Machine-learned estimates follow: all values approximate what the named method would give, and none is a calculation or measurement. Some random noise has been added.

For a vacancy decorated with one Se and two Sn on adjacent substitutional sites in Si (remark: all defects neutral), we find the estimated HSE06 overall binding energy to be 4.3 eV.
Method: estimated HSE06; property: pair binding strength (energy by which the neutral pair lies below its separate neutral constituents); structure: the Hf_Ge substitutional defect next to Au at an interstitial site in SiGe; value: 2.3 eV.
The predicted neutral-pair binding energy for Be on the Ti sublattice directly beside the Se_O substitutional defect in tetragonal SrTiO3, using estimated HSE06, is about 1.18 eV.
For the neutral-pair binding energy of the 1NN complex of the Se-on-As substitution with Sb on the Ga sublattice in In0.5Ga0.5As, with In and Ga in alternate (001) planes (the real alloy is mostly random), estimated HSE06 yields about 0.7 eV.
The estimated r2SCAN data give the interfacial segregation energy (energy at the preferred interface site, taking the semiconductor interior as zero) for substitutional B at the interface of Si(001) with an overlayer of NiAs2 (remark: an idealized interface) as -0.43 eV.
For a dopant-vacancy complex of composition S3V in Si, estimated HSE06 gives the total binding energy (neutral cluster relative to all its separate neutral parts, positive if bound) as 8.19 eV.
Going by estimated HSE06, the binding energy (cost of moving the two defects far apart, all species neutral) for a monovacancy immediately neighbouring a single Br atom replacing Si in Si (Fd-3m) should be 2.9 eV.
Question: For the nearest-neighbour pair of interstitial Pt and an extra Ni atom between lattice sites in zircon, ZrSiO4, what is the binding energy (separated minus paired, all defects neutral) in estimated HSE06? Answer: 1.6 eV.
What does estimated r2SCAN give for the segregation energy (dopant energy at the best interface site minus that inside the semiconductor) of interstitial Li at the plane of contact between In and Si(110) (remark: an idealized interface)? -0.9 eV.
We consider Os(0001)/B-ended aluminium diboride-type TiB2(0001) with Si at 0.89 monolayer coverage between film and substrate (remark: not checked against measurements), for which the estimated r2SCAN work of separation after relaxation is 2.4 J/m².
With the estimated HSE06 functional, the binding energy (energy released when two neutral defects form a neutral pair) for Sn at a site normally held by Ge and Ta at an interstitial site side by side in SiGe, ordered as zinc blende (the real alloy is random) works out to 0.53 eV.
Note that the estimated r2SCAN energy of segregation (dopant at the optimal interface site minus dopant in the semiconductor) for a single S atom replacing Ge at the interface between Nb (bcc) and Ge(111) (remark: an idealized interface) is -3.45 eV.
We consider W at a site normally held by Mo and a single Ni adatom on neighbouring sites in monolayer MoSe2, for which the estimated HSE06 pair stabilization energy (energy saved by combining two neutral defects into a neutral complex) is 1.24 eV.
If estimated HSE06 is used for Sb on the Se sublattice in the first coordination shell of the Se monovacancy in WSe2 (P63/mmc), the resulting complex binding energy (sum of the two neutral formation energies minus that of the neutral pair) is 0.34 eV.
We report the estimated r2SCAN+rVV10 work of adhesion (energy per area to part the interface into relaxed surfaces, leaving the impurity where the energy is lower) for Ti(0001) in contact with NbO(110) (niobium monoxide structure) across an interface containing 4.7e14 H atoms per square centimetre (remark: this method has passed no lab check, and failed one on pairs that react) as 4.04 J/m2.
If estimated r2SCAN is used for an interface holding 4.4e14 Cl atoms per square centimetre between Sb(0001) and LaOBr(001) (matlockite structure) (remark: not checked against measurements), the resulting relaxed separation energy per unit area is 0.2 J/m2.
